Compound, Theory, Remark, Energy of formation from the elements [eV per atom]
"non-crystalline B–Al–O–N (41.5 at.% B, 2.6 at.% Al, 35.2 at.% O and 20.7 at.% N)", ML-r2SCAN+rVV10, a learned potential made the glass, -1.90